ML estimates for possibly hypothetical materials

When Sc₃CuSn₃ [C2/m, no. 12] is calculated with ML-r2SCAN, the real dielectric function ε1(633 nm) is 5.